Please note that all values here are machine-learned estimates of the indicated method's results, not actual calculations or measurements. Some random noise has been added.

The binding energy (drop in energy from two distant neutral defects to one neutral pair) for a single Sb atom replacing La and O at an interstitial site on neighbouring sites in La2O3 (P-3m1), according to estimated HSE06, is 3.3 eV.
Applied to In at a site normally held by Ge adjacent to Ni at a site normally held by Ge in SiGe (F-43m), estimated HSE06 gives the neutral binding energy (referenced to the two isolated neutral defects, positive if pairing is favoured) as 0.1 eV.
In the case of one Ag atom in an interstitial position and Mn at a site normally held by Ge on neighbouring sites in SiGe, ordered as zinc blende (the real alloy is random), the pairing energy (isolated neutral defects minus neutral pair, positive if bound) from estimated HSE06 is about 1.7 eV.
The estimated HSE06 data give the complex binding energy (sum of the two neutral formation energies minus that of the neutral pair) for the first-neighbour pair formed by the Cr interstitial and Sr on the Ge sublattice in germanium as 1.9 eV.
For a single N atom replacing Si at the Si(001) face beneath a layer of Hf2Cu (relaxed from COD 1524980) (remark: an idealized interface), the estimated r2SCAN segregation energy per atom (most stable interface position minus a position inside the semiconductor) is about -3.7 eV.
As for the 1NN complex of Bi on the O sublattice with Ag at an interstitial site in bixbyite Y2O3, the neutral-pair binding energy with estimated HSE06 comes out at about 3.3 eV.
If you need the segregation energy (best interface site versus semiconductor bulk, negative values favour pile-up) for an interstitial Pt atom at the Sc3Si5/Si(001) interface (remark: an idealized interface), estimated r2SCAN gives about -3.6 eV.
Estimated relaxed interfacial work of separation for the Sc(0001)-on-Ta-ended CuAl2-type Ta2B(001) interface carrying a sheet density of 8.5e14 Cl atoms per cm² (remark: this method has passed no lab check, and failed one on pairs that react) (estimated r2SCAN+rVV10): 0.56 J/m2.
The value we adopt for the estimated r2SCAN bulk-to-interface transfer energy (dopant energy at the best interface site minus that in the semiconductor) of one Ag atom in an interstitial position at the Ge(001) face beneath a layer of C49-TiSi2 (C49) (remark: an idealized interface) is -1.7 eV.
We consider the F interstitial at an interface site in the HfGe/SiGe(001) stack (remark: an idealized interface), for which the estimated r2SCAN dopant segregation energy (positive if the dopant prefers the semiconductor interior to every interface site) is about -1.18 eV.
In the estimated HSE06 description of the first-neighbour pair formed by one Zr atom in an interstitial position and a single Cl interstitial in ZrSiO4, the pair binding energy (energy of the isolated neutral defects minus that of the neutral pair) is about 5.7 eV.
